Formula & Method & Remark & Hole barrier from the first layer into the second [eV] \\
\hline
In0.375Al0.625As0.6875Sb0.3125/In0.25Al0.75As on InP(001) & ML-HSE06 + SOC & this method failed a lab check & 0.44 \\
junction between In0.5625Al0.4375As0.1875P0.8125 and In0.5Al0.25Ga0.25As on AlAs0.5Sb0.5(001) & ML-HSE06 + SOC & this method failed a lab check & -0.31 \\
junction between ZnS1−xTex (x = 0.4375) and InxAl1−xAs (x = 0.375) on GaAs(001) & ML-HSE06 + SOC & this method failed a lab check & -0.30 \\
junction between Si1−xGex (x = 0.875) and Si1−xGex (x = 0.5) on Si0.75Ge0.25(001) & ML-HSE06 + SOC & this method failed a lab check & 0.41 \\
junction between MgS1−xTex (x = 0.375) and InxAl1−xAs (x = 0.6875) on In0.875Al0.125As(001) & ML-HSE06 + SOC & this method failed a lab check & -0.89 \\
junction between AlSb and InP on AlP(001) & ML-HSE06 + SOC & this method failed a lab check & 1.02 \\
CdSe/Cd0.625Mg0.375Se on InP(001) & ML-HSE06 + SOC & this method failed a lab check & 0.30 \\
junction between GaAs1−xPx (x = 0.125) and MgS1−xSex (x = 0.0625) on Ge(110) & ML-HSE06 + SOC & this method failed a lab check & 2.45 \\
junction between ZnxCd1−xSe (x = 0.375) and AlAs on InP(001) & ML-HSE06 + SOC & this method failed a lab check & -0.51 \\
junction between InxGa1−xAs (x = 0.3125) and InxAl1−xAs (x = 0.4375) on InP(001) & ML-HSE06 + SOC & this method failed a lab check & 0.37 \\
In0.6875Ga0.3125As/AlAs0.9375Sb0.0625 on GaAs(001) & ML-HSE06 + SOC & this method failed a lab check & 0.63 \\
In0.25Ga0.75Sb/In0.8125Al0.1875As on In0.125Al0.875Sb(001) & ML-HSE06 + SOC & this method failed a lab check & 0.53 \\
In0.3125Ga0.6875As0.8125Sb0.1875/ZnTe on InP(001) & ML-HSE06 + SOC & this method failed a lab check & 0.15 \\
GaAs0.0625Sb0.9375/In0.125Al0.875As0.4375Sb0.5625 on InAs(001) & ML-HSE06 + SOC & this method failed a lab check & 0.56 \\
junction between InAs1−xPx (x = 0.9375) and InxAl1−xAs (x = 0.0625) on InP(001) & ML-HSE06 + SOC & this method failed a lab check & -0.06 \\
junction between AlAs1−xSbx (x = 0.875) and AlSb on In0.75Al0.25As(001) & ML-HSE06 + SOC & this method failed a lab check & -0.10 \\